Surrogate-model predictions

When C on S's site next to Zr on Mo's site in 2H-MoS2 [P63/mmc] is calculated with estimated HSE06, the E_b for neutral pair from neutral constituents (positive means attraction) is 0.77 eV.
We ran ML-estimated HSE06 on Sc on Si's site next to interstitial N in 4H-SiC [P63mc] and found that its E_b for (Sc(Si)-N(i))^{••} formed from Sc(Si)^{×} + N(i)^{••} (positive means attraction) is 1.35 eV.
We ran ML-estimated HSE06 on an O–Al defect pair (O(i)–Al(Hf)) in monoclinic hafnium oxide [No. 14] and found that its E_b for (Al(Hf)-O(i))^{×} formed from Al(Hf)′ + O(i)^{•} (positive means attraction) is 1.2 eV.
We ran ML-estimated HSE06 on In on Al's site next to Y on Al's site in wurtzite AlN [P63mc] and found that its E_b for (In(Al)-Y(Al))^{•} formed from In(Al)^{×} + Y(Al)^{•} (positive means attraction) is -0.07 eV.